* CoCrO4 in Cmcm, at 300 K: ML-r2SCAN+U lattice thermal conductivity 8 W m-1 K-1
* triclinic BaBiVO₅ in P1̄, triclinic, T/K = 300: ML-r2SCAN lattice thermal conductivity 2.0 W m-1 K-1
* Ba4TeS3 in P-1, at 300 K: ML-r2SCAN+rVV10 lattice thermal conductivity 2.8 W m-1 K-1
* Sr4SSe3 in P2/c, at 300 K: ML-r2SCAN+rVV10 lattice thermal conductivity 8 W m-1 K-1
* Y4Te3O3 in Pmc21, at 300 K: ML-r2SCAN+rVV10 lattice thermal conductivity 2.5 W m-1 K-1
* RbNa2KO2 in Pnnm, at 300 K: ML-r2SCAN lattice thermal conductivity 1.5 W m-1 K-1
* rhombohedral ZnInTi(PO₄)₃ in R3c, rhombohedral, T/K = 300: ML-r2SCAN+U lattice thermal conductivity 1.9 W m-1 K-1
* rhombohedral IrSeF in R3m, rhombohedral, T/K = 300: ML-r2SCAN+rVV10 lattice thermal conductivity 20 W m-1 K-1
* rhombohedral barium perchlorate (Ba(ClO₄)₂) in R3̄, rhombohedral, T/K = 300: ML-r2SCAN+rVV10 lattice thermal conductivity 1.1 W m-1 K-1
* orthorhombic Ca₂BiTaO₆ in Cmc2₁, orthorhombic, T/K = 300: ML-r2SCAN lattice thermal conductivity 1.1 W m-1 K-1
* orthorhombic bismuth niobate (BiNbO₄) in Cmc2₁, orthorhombic, T/K = 300: ML-r2SCAN lattice thermal conductivity 1.7 W m-1 K-1
* wurtzite-stannite Cu₂MgSiSe₄, T/K = 300: ML-r2SCAN lattice thermal conductivity 4 W m-1 K-1
* tetragonal Co₃SeS₂O₁₂ in P4/nmm, tetragonal, T/K = 300: ML-r2SCAN+U lattice thermal conductivity 2.7 W m-1 K-1
* orthorhombic BaMg₅O₆ in Pna2₁, orthorhombic, T/K = 300: ML-r2SCAN lattice thermal conductivity 3.0 W m-1 K-1
* hexagonal GaSbSiSe₂ in P6₃mc, hexagonal, T/K = 300: ML-r2SCAN+rVV10 lattice thermal conductivity 12 W m-1 K-1
* monoclinic KNi₂O₄ in P2₁/m, monoclinic, T/K = 300: ML-r2SCAN+U lattice thermal conductivity 10 W m-1 K-1
* tetragonal SbBO₄ in I4₁/amd, tetragonal, T/K = 300: ML-r2SCAN lattice thermal conductivity 24 W m-1 K-1
* Tm2TiO4Se in Pbcm, at 300 K: ML-r2SCAN lattice thermal conductivity 3.6 W m-1 K-1
* triclinic CaMg₂AlGaN₄ in P1̄, triclinic, T/K = 300: ML-r2SCAN lattice thermal conductivity 10 W m-1 K-1
* orthorhombic strontium chlorite (Sr(ClO₂)₂) in Pnnm, orthorhombic, T/K = 300: ML-r2SCAN+rVV10 lattice thermal conductivity 2.2 W m-1 K-1
* Fe2SeS3 in Pm, at 300 K: ML-r2SCAN lattice thermal conductivity 31 W m-1 K-1
* triclinic BeSiB₂O₆ in P1̄, triclinic, T/K = 300: ML-r2SCAN lattice thermal conductivity 31 W m-1 K-1
* triclinic RbAu(MoO₄)₂ in P1̄, triclinic, T/K = 300: ML-r2SCAN lattice thermal conductivity 1.0 W m-1 K-1
* KI in Pm-3m, at 300 K: ML-r2SCAN+rVV10 lattice thermal conductivity 1.0 W m-1 K-1
* orthorhombic ZnSO₃ in Pnma, orthorhombic, T/K = 300: ML-r2SCAN+U lattice thermal conductivity 2.0 W m-1 K-1
* monoclinic TaNb₃Co₄Ni₁₆O₃₂ in Cc, monoclinic, T/K = 300: ML-r2SCAN+U lattice thermal conductivity 11 W m-1 K-1
* monoclinic nickel metavanadate (NiV₂O₆) in C2/m, monoclinic, T/K = 300: ML-r2SCAN+U lattice thermal conductivity 5 W m-1 K-1
* monoclinic Rb₅Na₄DyO₈ in Cc, monoclinic, T/K = 300: ML-r2SCAN lattice thermal conductivity 1.1 W m-1 K-1
* cubic perovskite BiGaO₃, T/K = 300: ML-r2SCAN lattice thermal conductivity 3.3 W m-1 K-1
* rhombohedral ScSb₃Se₆ in R3̄m, rhombohedral, T/K = 300: ML-r2SCAN+rVV10 lattice thermal conductivity 1.5 W m-1 K-1
* orthorhombic BaAgScS₃ in Cmcm, orthorhombic, T/K = 300: ML-r2SCAN+rVV10 lattice thermal conductivity 1.9 W m-1 K-1
* tetragonal Zr₂Pt₂PBi in I4̄2d, tetragonal, T/K = 300: ML-r2SCAN lattice thermal conductivity 6 W m-1 K-1